Calculated results with some random noise added

crystal; space group; case; theory; result
wurtzite AlN; P63mc; Si on Al's site next to Ti on Al's site; approximate HSE06; complex binding energy for total charge -1 0.81 eV
4H-SiC; -; O on the C sublattice next to a single C vacancy; approximate HSE06; complex binding energy, O_C(+2) + v_C(0) → O_C–v_C(+2) 1.27 eV